formula, symmetry, theory, result
K2Se2, "P63/mmc, no. 194", ML-HSE06, optical permittivity ε_opt 3.53
NdZn27Cu2Ag3Au15, "I41/amd, no. 141", ML-r2SCAN, shear modulus G 29.2 GPa